ZrAl8C7 [R-3m], C–Al antisite pair, charge: 0; ML-DFT-r2SCAN; formation energy of a close antisite pair 4.99 eV
LiZn(SiO3)(OH) [P1], Li and Zn on each other's sites, charge: 0; ML-DFT-r2SCAN; formation energy of a close antisite pair 0.83 eV
MgGaScO4 [Imma], Sc–Ga antisite pair, charge: 0; ML-DFT-r2SCAN; formation energy of a close antisite pair 0.02 eV
Zn5PtSn3 [P6_3/mcm], Pt–Sn antisite pair, charge: 0; ML-DFT-r2SCAN; formation energy of a close antisite pair 0.88 eV
AgBiW4O14 [I4], Ag–Bi antisite pair, charge: 0; ML-DFT-r2SCAN; formation energy of a close antisite pair 0.30 eV
nickel orthoarsenate [P-1], As–Ni antisite pair, charge: 0; ML-DFT-r2SCAN; formation energy of a close antisite pair 4.11 eV
Gd2MoO6 [P2_12_12_1], Gd–Mo antisite pair, charge: 0; ML-DFT-r2SCAN; formation energy of a close antisite pair 2.84 eV
bismuth scandate [C2/c], Bi–Sc antisite pair, charge: 0; ML-DFT-r2SCAN; formation energy of a close antisite pair 1.94 eV
Mn2GaCrS4 [Cccm], Ga–Mn antisite pair, charge: 0; ML-DFT-r2SCAN; formation energy of a close antisite pair 0.95 eV
Sc4Se2S3 [C2/m], Sc–S antisite pair, charge: 0; ML-DFT-r2SCAN; formation energy of a close antisite pair 6.79 eV
CaMn2FeBi2O10 [P2_1/c], Bi–Ca antisite pair, charge: 0; ML-DFT-r2SCAN; formation energy of a close antisite pair 0.41 eV
CoRh2Se4 [Fd-3m], Co–Rh antisite pair, charge: 0; ML-DFT-r2SCAN; formation energy of a close antisite pair 0.79 eV
H-phase Ti2CS, C–S antisite pair, charge: 0; ML-DFT-r2SCAN; formation energy of a close antisite pair 3.59 eV
TiNb2Ge [Cmcm], Ti–Nb antisite pair, charge: 0; ML-DFT-r2SCAN; formation energy of a close antisite pair 0.01 eV
Mg3Fe2Co5 [C2], Co–Mg antisite pair, charge: 0; ML-DFT-r2SCAN; formation energy of a close antisite pair 0.71 eV
Gd3ErO6 [R-3], Gd–Er antisite pair, charge: 0; ML-DFT-r2SCAN; formation energy of a close antisite pair 0.17 eV
In3YIr8 [R3m], In–Y antisite pair, charge: 0; ML-DFT-r2SCAN; formation energy of a close antisite pair 0.39 eV
GdCo2 [Cmcm], Co and Gd on each other's sites, charge: 0; ML-DFT-r2SCAN; formation energy of a close antisite pair 2.82 eV
BaIr4Al6 [I-42m], Ba and Al on each other's sites, charge: 0; ML-DFT-r2SCAN; formation energy of a close antisite pair 3.47 eV
BaPdGa [P2_13], Pd–Ga antisite pair, charge: 0; ML-DFT-r2SCAN; formation energy of a close antisite pair 0.92 eV
LaPdGe [P-62m], Ge–Pd antisite pair, charge: 0; ML-DFT-r2SCAN; formation energy of a close antisite pair 0.91 eV
Sc7InN8 [Fm-3m], In and Sc on each other's sites, charge: 0; ML-DFT-r2SCAN; formation energy of a close antisite pair 0.58 eV
Tl6Cd3Ga9Si3P37 [P6_3mc], P–Cd antisite pair, charge: 0; ML-DFT-r2SCAN; formation energy of a close antisite pair 1.85 eV
In3S4 [R-3], In–S antisite pair, charge: 0; ML-DFT-r2SCAN; formation energy of a close antisite pair 2.74 eV